Estimates, from a fitted model

Columns: ML-estimated thermal conductivity κ [W/(m K)]; ML-estimated formation energy [eV/atom]; ML-estimated highest phonon frequency [cm⁻¹]
La0.01Yb0.99VO4 (lanthanum ytterbium vanadium oxide) (I4_1/amd): 4.34 -3.14 905
AsH2LiO3: 1.51 -1.44 2003
CoSe2V6: 6.7 -0.43 335
KRb3Mo2H12O14: 0.89 -1.48 2715
KMnBr3 (potassium manganese bromide): 0.82 -1.57 213
Hf3B2 (hafnium boride): 26.8 -0.66 673
Sc6S0.03O0.97: 6.9 -1.00 395
Hf9CsH2N13: 4.86 -1.57 1378
KAs2Ru2: 12.3 -0.45 312
Sr0.2Ca0.8Mn2N2 (strontium calcium manganese nitride): 5.4 -0.75 643
Sc0.82Yb1.18Si2O7: 4.45 -3.51 1075
SnNiS2: 2.15 -0.48 344
CaBPF10: 1.57 -3.23 1068
AgRb2Br3 (silver rubidium bromide): 0.53 -1.53 131
HgSe0.31S0.69: 0.76 -0.23 291
AsFeS3: 3.12 -0.36 422
AgSe3 (silver selenide): 0.488 -0.01 247
FeH5CNBr2O2: 1.36 -0.76 3015
Ca0.6Cu0.4F2 (calcium copper fluoride) (Fm-3m): 3.43 -3.32 492
Mg2Ge0.39Si0.61 (Fm-3m): 3.91 -0.29 283
Mg2Ge0.34Si0.66: 3.99 -0.29 283
Cs2Zn3Si2S8: 1.08 -1.18 595
Ca0.86Ba0.14F2: 4.25 -4.25 380
NaGd(WO4)2: 2.93 -2.68 904